ML-r²SCAN+rVV10 gives a Li(110) (Im-3m)/NiSb(0001) (P6$_3$/mmc) stack (remark: this method failed a lab check) a separation work of 2.40 J m-2.

ML-r²SCAN+rVV10 with HSE06 band edges gives Ti$_2$InN(0001) (P6$_3$/mmc) on PbSe(110) (Fm-3m) (remark: this method failed a lab check) an n-type Schottky barrier of -0.19 eV.

ML-HSE06+SOC gives a Cd$_{0.8125}$Zn$_{0.1875}$S/In$_{0.3125}$Al$_{0.6875}$As$_{0.9375}$P$_{0.0625}$ heterostructure, coherently strained to (001)-oriented Zn$_{0.25}$Cd$_{0.75}$Se (remark: this method failed a lab check) a VBM of Zn$_{0.1875}$Cd$_{0.8125}$S relative to In$_{0.3125}$Al$_{0.6875}$As$_{0.9375}$P$_{0.0625}$ of -1.07 eV.

an ML model of the study of a defect (r²SCAN, against HSE06's band edges) gives a Ni$_\text{Ti}$ center in ZnInAlTiN$_4$ (space group Pc, No. 7) (remark: further charges may be stable) an E$_{form}$ (mid-gap Fermi level, growth conditions favoring the defect) of 3.44 eV.

ML-r²SCAN+U predicts that Ga$_2$YCrTe$_6$ (space group R3, No. 146) (remark: without LO-TO splitting) has a highest phonon wavenumber at q = 0 (without LO–TO splitting) of 232 cm-1.

ML-DFT (r2SCAN) gives a BaGd$_2$BeO$_5$(110) slab (space group C2/c, No. 15) a surface formation energy of 1.11 J m-2.

ML-DFT (r2SCAN) predicts that a BaW$_6$N$_9$(11-20) slab (space group P-62m, No. 189) has a surface formation energy of 1.79 J m-2.

ML-r²SCAN with HSE06 band edges predicts that the CdZnTe$_2$(110)/ScGa$_3$ interface (remark: this method failed a lab check) has an n-type Schottky barrier of 0.47 eV.

an ML model of a learned potential gives a-Ge$_{0.74}$Sr$_{0.26}$O$_{1.244}$N$_{0.331}$ a ρ$_{mass}$ of 4.03 g cm⁻³.

ML-r²SCAN+rVV10 with HSE06 band edges gives a N$_\text{Se}$ center in BaYAgSe$_3$ (space group Cmcm, No. 63) (defect formation energy minimized over growth conditions) (remark: further charges may be stable) a defect formation enthalpy with the Fermi energy at midgap of 2.78 eV.

ML-r²SCAN with hybrid band edges gives amorphous Zr0.6Er0.4O1.8 on monolayer MoS2 (remark: a learned potential made the glass; this method failed a lab check; 4f levels left out) a CBM of Zr$_{0.6}$Er$_{0.4}$O$_{1.8}$ relative to MoS$_2$ of 2.66 eV.

ML-DFT (r2SCAN) gives HfMgON glass (34.4 at.% Hf, 3.8 at.% Mg, 40.2 at.% O and 21.6 at.% N) (remark: a learned potential made the glass) a static dielectric constant of 22.7.

ML-DFT (r2SCAN) predicts that a Mg$_7$Pd$_2$Zn$_2$(201) slab (space group C2/m, No. 12) has an electron work function of 3.72 eV.

ML-DFT (r2SCAN) predicts that a-Si$_{0.92}$La$_{0.08}$O$_{1.084}$N$_{0.584}$ (remark: a learned potential made the glass) has an estimated bandgap energy with band tails included of 3.34 eV.

ML-r²SCAN+rVV10 with HSE06 band edges predicts that Sb$_2$S$_3$(100) (Pnma)/GaN(110) (F-43m) has a VBM of Sb$_2$S$_3$ relative to GaN of 0.75 eV.

ML-r²SCAN+rVV10 gives bilayer SbBr3 (remark: this method failed a lab check) an interfacial work of separation of 0.188 J m-2.

ML-DFT (r2SCAN) gives CoSiBi12O22 (space group Pmmm) an average linear thermal expansivity at T = 300 K of 11.8 10⁻⁶/K.

ML-DFT (r2SCAN) predicts that Al$_{15}$Fe$_9$S$_4$O$_{28}$ (space group P-6m2, No. 187) has a G of 71 GPa.

ML-DFT (r2SCAN) predicts that RhCd(SO$_4$)$_2$ (space group C2/m, No. 12) has a hole effective mass m$_h$* of 5.0 m_0.

ML-r²SCAN with HSE06 band edges gives the SiGe(001)/Ni$_3$Si interface (remark: this method failed a lab check) an n-type Schottky barrier of 0.70 eV.

ML-DFT (r2SCAN) gives TiPdS$_4$ (space group Imma, No. 74) a G of 24.0 GPa.

ML-DFT (r2SCAN) predicts that lanthanum vanadate (space group P6$_3$/m, No. 176) (remark: without LO-TO splitting) has a highest phonon wavenumber at q = 0 (without LO–TO splitting) of 913 cm-1.

ML-DFT (r2SCAN) predicts that Hf$_4$Ru$_3$Rh (space group I4/mmm, No. 139) has a formation energy of -0.87 eV per atom.

ML-DFT (r2SCAN) gives Ti$_2$BePOs$_4$ (space group Fm-3m, No. 225) an incompressibility of 284 GPa.

ML-DFT (r2SCAN) predicts that Al$_5$In$_3$Ga$_{12}$Au (space group I-4m2, No. 119) has a ħω_p of 5.15 eV.

ML-r²SCAN+rVV10 with HSE06 band edges gives HoTe(100) (Fm-3m) on InGaAs$_2$(100) (P-4m2) [zincblende (110)] (remark: this method failed a lab check; 4f levels left out) an n-type Schottky barrier of 0.00 eV.

ML-r²SCAN+rVV10 gives a SrSc$_4$Au$_5$(110) slab (space group P4/mmm, No. 123) an electron work function of 3.46 eV.

ML-DFT (r2SCAN) gives Hf$_3$Ti$_3$GaN$_2$ (space group I4, No. 79) an incompressibility of 168 GPa.

an ML model of a dielectric-dependent hybrid+SOC predicts that an AgNbO$_3$/PbTiO$_3$ heterostructure, coherently strained to (001)-oriented CaTiO$_3$ (remark: this method failed a lab check) has a CBM of PbTiO$_3$ relative to AgNbO$_3$ of 0.53 eV.

ML-DFT (r2SCAN) predicts that MnCr$_4$ (space group I4/m, No. 87) has a G of 81 GPa.

ML-r²SCAN+D3 gives a-Si$_6$As$_{44}$Se$_{36}$S$_{14}$ (remark: a learned potential made the glass) an estimated E$_g$ (without band tails) of 1.78 eV.

ML-r²SCAN+rVV10 with HSE06 band edges gives PtSn(10-10) (P6$_3$/mmc) on Ba$_2$ZnO$_3$(001) (C2/c) (remark: this method failed a lab check) an n-type Schottky barrier of 1.51 eV.